Q: What does ML-r²SCAN give for Mg2TeO5 (space group C2/c)?
A: The electron effective mass is 0.46 m_e.

Q: What does ML-HSE give for YK5O4 (space group Pmmn)?
A: The predicted band gap is 3.39 eV.

Task: estimate the ML-r²SCAN result for the (111) facet of Na2Ca4O10 (space group P21/c).
Answer: ionization potential 3.95 eV

Task: estimate the ML model of a learned potential result for amorphous Al26.4Sc8La5.6O60.
Answer: density 3.76 g/cm³